{"formula": "Sr2Pt3GaAu4", "sg": "P-4m2", "xc": "ML-DFT (r2SCAN)", "stiffness coefficient c66 [GPa]": 17.4}